Estimated by a model fitted to DFT

Li2Te(111) grown on SiGe(110) / estimated r²SCAN+rVV10 / W_sep: 0.5 J/m^2